Estimates for ideal, clean interfaces

We ran surrogate r2SCAN+rVV10 on the body-centered cubic Ta(110)/cubic ZnGa2O4(100) interface (remark: this method failed a lab check: work of separation) and found that its separation work is 3.7 J/m2.
When Y(0001) in contact with YB6(111) is calculated with surrogate r2SCAN+rVV10 (remark: this method has passed no lab check, and failed one on pairs that react), the ideal work of separation (W_sep) is 2.48 J/m2.
When the cubic TiW(110) [bcc (110)]/monoclinic Al2O3(100) interface is calculated with surrogate r2SCAN+rVV10 (remark: this method failed a lab check: work of separation), the separation work is 1.17 J/m2.
When Hf(0001) in contact with NiSi(111) is calculated with surrogate r2SCAN+rVV10 (remark: this method has passed no lab check, and failed one on pairs that react), the ideal work of separation (W_sep) is 4.32 J/m2.
When the hexagonal Ti3Se4(11-20)/C49 ZrSi2(021) interface is calculated with surrogate r2SCAN+rVV10, the separation work is 1.22 J/m2.
When the cubic BaMoO3(110)/hexagonal CuScO2(10-10) interface is calculated with surrogate r2SCAN+rVV10 (remark: this method failed a lab check: work of separation), the separation work is 1.22 J/m2.
When the cubic YB6(110)/tetragonal CuGaSe2(101) interface is calculated with surrogate r2SCAN+rVV10 (remark: this method failed a lab check: work of separation), the separation work is 1.51 J/m2.
When the hexagonal LaCu2(0001)/C49 ZrSi2(010) interface is calculated with surrogate r2SCAN+rVV10, the separation work is 3.27 J/m2.
We ran surrogate r2SCAN+rVV10 on P63/mmc NbSe2(0001) on Fd-3m LaNi2(110) and found that its separation work is 2.08 J/m2.
We ran surrogate r2SCAN+rVV10 on the cubic KHgF3(110)/α-SrTa2O6(100) interface and found that its separation work is 1.02 J/m2.
We ran surrogate r2SCAN+rVV10 on the cubic NbC(100)/cubic RhSi(110) interface and found that its separation work is 2.42 J/m2.
When the orthorhombic Y3TaO7(010)/rhombohedral LaAlO3(01-12) interface is calculated with surrogate r2SCAN+rVV10, the separation work is 1.98 J/m2.
We ran surrogate r2SCAN+rVV10 on Cmcm VB(010) on R-3m RbTmO2(0001) (remark: this method failed a lab check: work of separation) and found that its separation work is 0.4 J/m2.
We ran surrogate r2SCAN+rVV10 on Zn(0001) in contact with Si-terminated Mo3Si(110) (remark: this method has passed no lab check, and failed one on pairs that react) and found that its ideal work of separation (W_sep) is 1.88 J/m2.
We ran surrogate r2SCAN+rVV10 on Ir(111) in contact with BaF2(111) (remark: this method failed a lab check: a work of adhesion's change between two substrates) and found that its ideal work of separation (W_sep) is 0.59 J/m2.
When P63/mcm Sc5Si3(10-10) on Pnnm Pd2B(101) is calculated with surrogate r2SCAN+rVV10, the separation work is 3.6 J/m2.
We ran surrogate r2SCAN+rVV10 on the tetragonal Nb5Si3(110)/trigonal PtSe2(0001) interface and found that its separation work is 2.26 J/m2.
When the trigonal Sc2C(01-11)/tetragonal Ni2B(211) interface is calculated with surrogate r2SCAN+rVV10, the separation work is 3.65 J/m2.
We ran surrogate r2SCAN+rVV10 on the C15 PrPt2(100)/tetragonal BiOF(001) interface (remark: this method failed a lab check: work of separation) and found that its separation work is 1.41 J/m2.
We ran surrogate r2SCAN+rVV10 on Fm-3m SnTe(100) on Pnma YF3(010) and found that its separation work is 0.24 J/m2.
We ran surrogate r2SCAN+rVV10 on C2/m NbSb2(20-1) on P63/mmc Ti(0001) and found that its separation work is 3.03 J/m2.
We ran surrogate r2SCAN+rVV10 on the cubic CoSi2(110)/tetragonal W2B(101) interface and found that its separation work is 4.45 J/m2.
When the monoclinic NbAs2(20-1)/cubic Co2MnGa(110) interface is calculated with surrogate r2SCAN+rVV10, the separation work is 2.71 J/m2.
We ran surrogate r2SCAN+rVV10 on Fm-3m InTe(111) on I4/mcm CoSn2(100) and found that its separation work is 0.97 J/m2.
When I41md TaP(103) on Pnma Ca2Ge(001) is calculated with surrogate r2SCAN+rVV10 (remark: this method failed a lab check: work of separation), the separation work is 1.84 J/m2.
We ran surrogate r2SCAN+rVV10 on the hexagonal GaS(0001)/orthorhombic Ag2GeS3(100) interface and found that its separation work is 0.25 J/m2.
When the rhombohedral Bi2Te3(0001)/hexagonal MoS2(0001) interface is calculated with surrogate r2SCAN+rVV10, the separation work is 0.27 J/m2.
We ran surrogate r2SCAN+rVV10 on the tetragonal PdS(110)/monoclinic ZrS3(001) interface and found that its separation work is 0.2 J/m2.
When the B1 HoAs(100)/rhombohedral Ti8C5(01-12) interface is calculated with surrogate r2SCAN+rVV10, the separation work is 1.74 J/m2.
We ran surrogate r2SCAN+rVV10 on the orthorhombic ZrPtGe(100)/tetragonal TiAl3(101) interface and found that its separation work is 3.6 J/m2.
We ran surrogate r2SCAN+rVV10 on the hexagonal HfB2(10-11)/orthorhombic V3B4(001) interface and found that its separation work is 4.64 J/m2.
When P63/mmc Zr(10-10) on C2/c LaNbO4(110) is calculated with surrogate r2SCAN+rVV10 (remark: this method failed a lab check: work of separation), the separation work is 1.62 J/m2.